Machine-learning estimates, not calculations

Formula, Space group, System, Method, Remark, Result
HfO2, Pca21, Se on O's site next to Sr on Hf's site, ML-predicted HSE06, shallow levels aren't counted, (4-/3-) charge transition level above the VBM 6 eV
silicon carbide (SiC), P6₃mc, "Mgᵢ migration, 4H, neutral charge state", ML-predicted HSE06, -, migration barrier 1.98 eV